Estimates from a network trained on simulations for real and hypothetical materials (not first-principles results)

Ca solute in Ti at 850 K by ML-r²SCAN -> GB segregation free energy -0.31 eV
Li solute in Cu at 500 K by ML-r²SCAN -> GB segregation free energy -0.25 eV
Tl solute in Al at 550 K by ML-r²SCAN -> GB segregation free energy -0.76 eV
V solute in Mo at 400 K by ML-r²SCAN -> GB segregation free energy -0.05 eV
Tl in Ni at 400 K by ML-r²SCAN -> GB segregation free energy -0.99 eV
K in Ta at 550 K by ML-r²SCAN -> GB segregation free energy -1.77 eV
Hg solute in Ag at 600 K by ML-r²SCAN -> GB segregation free energy -0.13 eV
Y in hcp Co at 900 K by ML-r²SCAN -> GB segregation free energy -1.34 eV
Sn solute in Ta at 800 K by ML-r²SCAN -> GB segregation free energy -0.43 eV
Se solute in Ti at 550 K by ML-r²SCAN -> GB segregation free energy -0.59 eV
C in Ni at 700 K by ML-r²SCAN -> GB segregation free energy -0.80 eV
Se solute in Al at 550 K by ML-r²SCAN -> GB segregation free energy -0.91 eV
Br solute in Cu at 800 K by ML-r²SCAN -> GB segregation free energy -1.10 eV
Sn in Cu at 800 K by ML-r²SCAN -> GB segregation free energy -0.60 eV
Hf solute in Pd at 650 K by ML-r²SCAN -> GB segregation free energy -0.01 eV
Se solute in Al at 900 K by ML-r²SCAN -> GB segregation free energy -0.87 eV
Mn in hcp Co at 600 K by ML-r²SCAN -> GB segregation free energy -0.22 eV
Nb solute in Co at 600 K by ML-r²SCAN -> GB segregation free energy -0.55 eV
H in Mo at 700 K by ML-r²SCAN -> GB segregation free energy -0.83 eV
W in Al at 700 K by ML-r²SCAN -> GB segregation free energy -0.35 eV
B solute in Ta at 600 K by ML-r²SCAN -> GB segregation free energy -2.62 eV
Be solute in Ta at 800 K by ML-r²SCAN -> GB segregation free energy -1.79 eV
Mg solute in Al at 550 K by ML-r²SCAN -> GB segregation free energy -0.32 eV
As solute in Cu at 400 K by ML-r²SCAN -> GB segregation free energy -0.64 eV